# Estimates from a network trained on simulations (not simulated directly)

When amorphous ZrO₂ with an AgTc metal gate, with 7 interfacial O atoms per nm² is calculated with ML-r2SCAN (remark: a learned potential made the glass; this method failed a lab check), the metal gate effective work function is 5.13 eV. When amorphous Al₂O₃ with a RhC metal gate is calculated with ML-r2SCAN (remark: a learned potential made the glass; this method failed a lab check), the metal gate effective work function is 4.43 eV. We ran ML-r2SCAN on amorphous SiO₂ with an Al₃Ta metal gate (remark: a learned potential made the glass; this method failed a lab check) and found that its metal gate effective work function is 3.98 eV. We ran ML-r2SCAN on amorphous HfO₂ with a crystalline MoInN₂ metal gate (remark: a learned potential made the glass; this method failed a lab check) and found that its metal gate effective work function is 4.02 eV. We ran ML-r2SCAN on amorphous ZrO₂ with a crystalline MoHfC₂ metal gate (remark: a learned potential made the glass; this method failed a lab check) and found that its metal gate effective work function is 4.01 eV. We ran ML-r2SCAN on Al3Ag on amorphous Al2O3 (remark: a learned potential made the glass; this method failed a lab check) and found that its metal gate effective work function is 3.61 eV. We ran ML-r2SCAN on amorphous ZrO₂ with a Mo₃Re metal gate (remark: a learned potential made the glass; this method failed a lab check) and found that its metal gate effective work function is 4.03 eV. When AgW on amorphous HfO2 is calculated with ML-r2SCAN (remark: a learned potential made the glass; this method failed a lab check), the metal gate effective work function is 3.86 eV. When Nb3Lu on amorphous HfO2 with 7 O/nm² between them is calculated with ML-r2SCAN (remark: a learned potential made the glass; this method failed a lab check), the metal gate effective work function is 3.53 eV. We ran ML-r2SCAN on W3Cu on amorphous Al2O3 (remark: a learned potential made the glass; this method failed a lab check) and found that its metal gate effective work function is 4.07 eV. When amorphous HfO₂ with a crystalline Cu₃Ta metal gate is calculated with ML-r2SCAN (remark: a learned potential made the glass; this method failed a lab check), the metal gate effective work function is 3.94 eV. When amorphous ZrO₂ with a crystalline Zr₃PdN₄ metal gate is calculated with ML-r2SCAN (remark: a learned potential made the glass; this method failed a lab check), the metal gate effective work function is 3.74 eV. We ran ML-r2SCAN on amorphous Al₂O₃ with a crystalline Ta₃LaN₄ metal gate, with 4.5 interfacial O atoms per nm² (remark: a learned potential made the glass; this method failed a lab check) and found that its metal gate effective work function is 4.21 eV. When amorphous Al₂O₃ with a crystalline Ni₃Ti metal gate is calculated with ML-r2SCAN (remark: a learned potential made the glass; this method failed a lab check), the metal gate effective work function is 4.25 eV. When Ru on amorphous HfSiO4 is calculated with ML-r2SCAN (remark: a learned potential made the glass; this method failed a lab check), the metal gate effective work function is 4.62 eV. We ran ML-r2SCAN on amorphous ZrO₂ with a crystalline ScTaN₂ metal gate, with 4.5 interfacial O atoms per nm² (remark: a learned potential made the glass; this method failed a lab check) and found that its metal gate effective work function is 4.06 eV.